Rough figures, taken from calculations and perturbed at random

monoclinic hafnium oxide (P2_1/c, #14), defect pair of a substitutional Zr impurity at the Hf site and the Li interstitial | approximate HSE | binding energy (positive if they attract) (Fermi level at the host's own trapped hole's level) -0.23 eV